* ScSiBi4 (001) [#2]: ML-DFT (r2SCAN) r²SCAN adsorption energy of H 0.35 eV
* orthorhombic BaZnF4(010) on a HfO2(010) [Pbca] substrate: ML-r²SCAN+rVV10 with HSE06 band edges hole barrier from BaZnF4 into HfO2 -1.60 eV